{"compound": "ZrN", "space_group": "Fm-3m", "system": "N migration by the vacancy mechanism, path: the easiest", "method": "ML-r²SCAN on a learned potential's paths", "E_mig [eV]": 3.23}
{"compound": "Rb₃ThF₇", "space_group": "Cmm2", "method": "ML-r2SCAN meta-GGA", "effective hole mass [m_e]": 16.8}
{"compound": "CdGaAsS", "space_group": "R3m", "method": "ML-r2SCAN meta-GGA", "isotope-pure κ_ph at T = 300 K, averaged over directions (BTE, r2SCAN) [W/mK]": 15.1}
{"compound": "Y3Bi2Te", "space_group": "Immm", "method": "ML-r2SCAN meta-GGA", "plasma frequency ω_p [eV]": 3.78}
{"compound": "monolayer WS2 on NbC(100)", "method": "ML-r²SCAN+rVV10 with HSE06 band edges", "remark": "this method failed a lab check", "electron injection barrier [eV]": 0.23}
{"compound": "WScN3", "space_group": "No. 161", "system": "Eu dopant on a Sc site", "method": "ML-r²SCAN with HSE06 band edges", "remark": "further charges may be stable", "E(−1/0) - E_VBM [eV]": 1.96}
{"compound": "Y3Bi5O8I8", "space_group": "Cmm2", "system": "(110) surface", "method": "ML-r²SCAN+rVV10", "surface energy per unit area [J/m²]": 0.48}
{"compound": "InSb/In0.25Al0.75As0.375Sb0.625 on AlAs(110)", "method": "ML-HSE06 + SOC", "remark": "this method failed a lab check", "conduction-band edge of In₀.₂₅Al₀.₇₅As₀.₃₇₅Sb₀.₆₂₅ above that of InSb [eV]": 0.51}
{"compound": "amorphous Ni5Te68Se27", "method": "ML-r²SCAN+rVV10", "remark": "a learned potential made the glass", "modulus of elasticity in tension [GPa]": 18.8}
{"compound": "zinc-blende BN", "system": "carbon replacing nitrogen (C_N)", "method": "ML-DD-RSH-CAM", "remark": "further charges may be stable", "E(−1/0) - E_VBM [eV]": 1.58}
{"compound": "Si(110) covered by ErPt₂, with S segregated at the interface", "method": "ML-r²SCAN with HSE06 band edges", "remark": "this method failed a lab check; 4f levels left out", "electron injection barrier [eV]": 0.52}
{"compound": "Sn₂O(CO₃)", "space_group": "P2₁2₁2₁", "method": "ML-r2SCAN meta-GGA", "effective hole mass [m_e]": 2.56}
{"compound": "Sr₄Ni₂O₇", "space_group": "Cmce", "method": "ML-r²SCAN+U and PBEsol+U", "ion-clamped dielectric constant": 6.95}
{"compound": "Bi(0001) on Ru-ended RuSi(111) (caesium chloride structure)", "method": "ML-r²SCAN+rVV10", "remark": "this method failed a lab check", "interfacial work of separation [J/m²]": 1.28}
{"compound": "InSb₀.₂₅As₀.₇₅–In₀.₇₅Al₀.₂₅As₀.₅Sb₀.₅ heterointerface, strained to InAs (001)", "method": "ML-HSE06 + SOC", "remark": "this method failed a lab check", "valence-band edge of InAs₀.₇₅Sb₀.₂₅ above that of In₀.₇₅Al₀.₂₅As₀.₅Sb₀.₅ [eV]": -0.03}
{"compound": "BAs(001) covered by VPt₃", "method": "ML-r2SCAN meta-GGA", "interfacial energy per unit area (γ_int) [J/m²]": 0.84}
{"compound": "Si(110) covered by Co, with As segregated at the interface", "method": "ML-r2SCAN meta-GGA", "interfacial energy per unit area (γ_int) [J/m²]": 0.67}
{"compound": "SnSe₂ monolayer supported on CoSi₂(111)", "method": "ML-r²SCAN+rVV10", "work per unit area to rigidly separate the interface [J/m²]": 1.18}
{"compound": "non-crystalline Si₁₇.₇Al₁₆.₄B₈O₂₉.₅N₂₈.₄", "method": "ML-r²SCAN with HSE06's shift", "remark": "a learned potential made the glass; this method failed a lab check", "estimated optical band gap E_g from the Tauc plot [eV]": 5.06}
{"compound": "PtTe₂ monolayer supported on Sn(101)", "method": "ML-r²SCAN+rVV10 with HSE06 band edges", "remark": "this method failed a lab check", "electron injection barrier [eV]": 0.70}
{"compound": "Ag2Bi2PdO6", "space_group": "C2/m", "system": "at 300 K", "method": "ML-r2SCAN meta-GGA", "lattice thermal conductivity κ_l in the absence of isotopic disorder [W/mK]": 3.7}
{"compound": "amorphous iron-cobalt-boron (74 at.% Fe, 9 at.% Co and 17 at.% B)", "method": "ML-r2SCAN meta-GGA", "remark": "a learned potential made the glass; the modulus is about 15% above a fully relaxed glass's", "modulus of elasticity in tension [GPa]": 170}
{"compound": "TiHfP2", "space_group": "P4/nmm", "method": "ML-r²SCAN+rVV10", "elastic shear modulus [GPa]": 89}
{"compound": "Sr₂ZnN₂", "space_group": "I4/mmm", "system": "neutral nitrogen monovacancy (V_N), nitrogen chemical potential at its upper limit", "method": "ML-r2SCAN meta-GGA", "E_f [eV]": 1.80}